Learned estimates of DFT results for real and hypothetical materials (not simulated directly).

1. PtSn2 contact to ZnS(110): ML-r2SCAN interface energy 0.94 J/m²
2. TiAl3 on Cd2SeTe(110): ML-r2SCAN interface energy 0.97 J/m²